# Values estimated by a neural network for possibly hypothetical materials (not calculations)

With an ML model of a learned potential, we obtain for a-(SiO2)0.496(La2O3)0.233(Sc2O3)0.211(Ta2O5)0.06 a mass density (ρ) of 4.7 g cm⁻³. With an ML model of a learned potential, we obtain for a-Ge17Si12Se68S3 (at.%) a mass density (ρ) of 3.5 g cm⁻³. Calculations on a-Ga6As65Te4Se25 (at.%) with an ML model of a learned potential yield a mass density (ρ) of 4.6 g cm⁻³. Calculations on amorphous Ge19Si20Sb12Se49 with an ML model of a learned potential yield a mass density (ρ) of 4.0 g cm⁻³. Calculations on amorphous La55Si29Al16 oxide with an ML model of a learned potential yield a mass density (ρ) of 4.9 g cm⁻³. Calculations on a-(SiO2)0.551(Ta2O5)0.275(Al2O3)0.174 with an ML model of a learned potential yield a mass density (ρ) of 4.2 g cm⁻³. Calculations on amorphous Sb11As9Te49Se31 with an ML model of a learned potential yield a mass density (ρ) of 5.4 g cm⁻³. Calculations on a-Ti0.7Si0.3O1.333N0.444 with an ML model of a learned potential yield a mass density (ρ) of 3.8 g cm⁻³.